Machine-learning estimates, not calculations

Within estimated r²SCAN+rVV10, Ga(010)/TaC(110) (remark: this method has passed no lab check, and failed one on pairs that react) is found to have a work of separation (WoS) of 3 J m-2.